According to ML-r2SCAN+rVV10 with HSE06 band edges, monolayer ZrS3 on Co(0001) (remark: this method failed a lab check) has an electron Schottky barrier of 0.16 eV. At the ML-r2SCAN+rVV10 with HSE06 band edges level, the Mo(110)/single-layer GaS contact (remark: this method failed a lab check) shows an electron Schottky barrier of 0.82 eV. At the ML-r2SCAN+rVV10 with HSE06 band edges level, monolayer MoTe2 on Rh(111) (remark: this method failed a lab check) shows an electron Schottky barrier of 0.81 eV. At the ML-r2SCAN+rVV10 with HSE06 band edges level, the VS₂/single-layer MoSe₂ contact (remark: this method failed a lab check) shows an electron Schottky barrier of 1.51 eV. According to ML-r2SCAN+rVV10 with HSE06 band edges, the 1T-TaS₂/single-layer PtS₂ contact (remark: this method failed a lab check) has an electron Schottky barrier of 0.96 eV. At the ML-r2SCAN+rVV10 with HSE06 band edges level, the IrO₂(110)/single-layer MoSi₂N₄ contact (remark: this method failed a lab check) shows an electron Schottky barrier of 1.63 eV. According to ML-r2SCAN+rVV10 with HSE06 band edges, monolayer PdSe2 on CoSi2(110) (remark: this method failed a lab check) has an electron Schottky barrier of 1.08 eV. At the ML-r2SCAN+rVV10 with HSE06 band edges level, monolayer SnS on Ta(110) (remark: this method failed a lab check) shows an electron Schottky barrier of 1.01 eV. At the ML-r2SCAN+rVV10 with HSE06 band edges level, the graphite/single-layer SnSe₂ contact (remark: this method failed a lab check) shows an electron Schottky barrier of 0.19 eV. At the ML-r2SCAN+rVV10 with HSE06 band edges level, the TiSe₂/single-layer antimonene contact (remark: this method failed a lab check) shows an electron Schottky barrier of 1.59 eV. At the ML-r2SCAN+rVV10 with HSE06 band edges level, the Td-WTe₂/single-layer MoS₂ contact (remark: this method failed a lab check) shows an electron Schottky barrier of 0.52 eV. According to ML-r2SCAN+rVV10 with HSE06 band edges, the Rh(110)/single-layer GeS contact (remark: this method failed a lab check) has an electron Schottky barrier of 0.98 eV.